A fitted model's guesses for real and hypothetical materials (not simulated directly).

[ML-r²SCAN and r²SCAN+rVV10] triclinic Fr5Cs4H7Au2 (P-1): electronic dielectric constant = 3.62
[ML-r²SCAN+rVV10] orthorhombic Bi2S3 (100) on a cubic FeCo (110) substrate (remark: this method failed a lab check): ideal work of separation (W_sep) = 1.97 J m⁻²